Within ML-r2SCAN+rVV10, ScNi2(100) deposited on Ta3N5(110) (remark: this method failed a lab check) is found to have a work of separation of 2.90 J/m².

Within ML-r2SCAN, amorphous Si59Sr41 oxide (remark: a learned potential made the glass) is found to have a predicted gap with tail states of 4.29 eV.

Ba2Zn2O2TeS (P3m1, trigonal) was studied in ML-r2SCAN (remark: without LO-TO splitting), where its highest zone-center phonon frequency equals 574 cm⁻¹.

NdBO3(011) deposited on Bi2O2Se(112) was studied in ML-r2SCAN+rVV10 (remark: this method failed a lab check), where its work of separation equals 1.01 J/m².

Within ML-r2SCAN+rVV10, K4Na2LaYCl12 (Pnma, orthorhombic) is found to have a mean electron effective mass of 41 electron masses.

Within ML-DD-RSH-CAM, the H_i defect in bismuth ruthenium selenide (BiRuSe) (P21/c, monoclinic) (remark: further charges may be stable) is found to have a transition level above valence band (+1/0) of 0.84 eV.

Within ML-r2SCAN, zirconium titanium carbide (Zr2TiC3) (P-3m1, trigonal) is found to have a shear modulus of 174 GPa.

amorphous SiO2/HfO2 with a mixed-oxide dipole layer (75% Gd, 25% La) was studied in ML-r2SCAN (remark: a learned potential made the glass; this method failed a lab check; the HfO2 is largely crystalline), where its threshold shift equals -0.506 V.

Within ML-r2SCAN, manganese palladium sulfide (MnPdS2) (R-3m, rhombohedral) is found to have a resistivity at 300 K of 47 μΩ cm.

Within ML-r2SCAN+rVV10, Au(111) bonded to Y2Si2O7(110) (remark: this method failed a lab check) is found to have a work of separation of 0.71 J/m².

Within ML-r2SCAN, As3O3Se (R-3, rhombohedral) is found to have a predicted band gap of 0.00 eV.

Within ML-r2SCAN+U and PBEsol+U, Hf2Sc2AlGaO10 (P21/m, monoclinic) is found to have an electronic permittivity of 4.18.

Ba2Fe2GeO7 (P1, triclinic) was studied in ML-r2SCAN+U, where its bulk modulus equals 77 GPa.

Within ML-HSE06 with spin-orbit coupling where it matters, over all directions, BiNiZnInO6 (R3, rhombohedral) (carriers: electrons) is found to have a mean electron effective mass of 0.270 electron masses.

Within an ML model of a dielectric-dependent hybrid with spin–orbit coupling, β-Al0.25Ga1.75O3/β-Al0.75In0.5Ga0.75O3, (010) orientation, at the in-plane lattice constant of β-Al0.5Ga1.5O3 (remark: this method failed a lab check) is found to have an electron barrier from the first layer into the second of -0.36 eV.

Within ML-r2SCAN+rVV10, amorphous ScBOxNy (Sc:B = 78:22, O:N = 66:34) (remark: a learned potential made the glass) is found to have a formation energy of -2.84 eV/atom.